Estimates for ideal, clean interfaces

| compound | theory | remark | work of separation per unit area [J/m^2] |
|---|---|---|---|
| Fm-3m Pt(111) on Fm-3m NaH(100) | ML-r2SCAN+rVV10 | this method failed a lab check: work of separation | 1.78 |
| HfSi2(021) (Cmcm)/RuAl(100) (Pm-3m) stack | ML-r2SCAN+rVV10 | - | 5.86 |